Machine-learning estimates, not calculations

zinc blende indium phosphide, F_P-N_i | ML-predicted HSE | E_b (positive if bound) for neutral defects 1.91 eV
zinc blende gallium phosphide, Hf_Ga-V_P | surrogate HSE | E_b (positive if bound) for neutral defects 2.23 eV
diamond cubic silicon, Mg_Si-Se_Si | ML-estimated HSE | E_b (positive if bound) for Mg_Si[-1] + Se_Si[+2] -> (Mg_Si-Se_Si)[+1] 2.12 eV
monoclinic zirconia (P21/c), Cl_O-Li_Zr | surrogate HSE | E_b (positive if bound) for Fermi level in the middle of the gap 2.11 eV
corundum (alumina), Fe_Al-Fe_i | ML-estimated HSE | E_b (positive if bound) for Fe_Al[0] + Fe_i[+1] -> (Fe_Al-Fe_i)[+1] 1.02 eV
alpha-quartz silica (P3221), Fe_Si-Li_i | surrogate HSE | E_b (positive if bound) for Fe_Si[-1] + Li_i[-1] -> (Fe_Si-Li_i)[-2] 0.13 eV
monoclinic hafnium oxide, Al_Hf-Ni_i | surrogate HSE | E_b (positive if bound) for neutral defects 3.66 eV
zinc blende gallium antimonide, Li_i-Na_i | ML-HSE | E_b (positive if bound) for Li_i[+1] + Na_i[+1] + 2 e⁻ -> (Li_i-Na_i)[0] 0.07 eV
h-BN (P63/mmc), C on B's site next to interstitial Cl | ML-predicted HSE | E_b (positive if bound) for C_B[-1] + Cl_i[-1] -> (C_B-Cl_i)[-2] 0.91 eV
wurtzite zinc oxide, Be_Zn-F_O | ML-estimated HSE | E_b (positive if bound) for neutral defects 0.21 eV
rutile (titanium dioxide), Sc_Ti-Zn_Ti | surrogate HSE | E_b (positive if bound) for Sc_Ti[0] + Zn_Ti[0] -> (Sc_Ti-Zn_Ti)[0] 0.45 eV
4H-silicon carbide, Al_C-In_C | ML-HSE | E_b (positive if bound) for Al_C[-1] + In_C[-1] -> (Al_C-In_C)[-2] -0.32 eV